- silica–Sc3Ir interface: ML-r²SCAN (remark: a learned potential made the glass) work of separation with slabs frozen at the interface geometry 2.9 J m⁻²
- zirconia–crystalline Au3Cu interface: ML-r²SCAN (remark: a learned potential made the glass) work of separation with slabs frozen at the interface geometry 0.6 J m⁻²
- Al3Ir on amorphous HfO2 with 2 O/nm² between them: ML-r²SCAN (remark: a learned potential made the glass) work of separation with slabs frozen at the interface geometry 3.0 J m⁻²
- crystalline Zr3Tl on amorphous HfO2: ML-r²SCAN (remark: a learned potential made the glass) work of separation with slabs frozen at the interface geometry 3.4 J m⁻²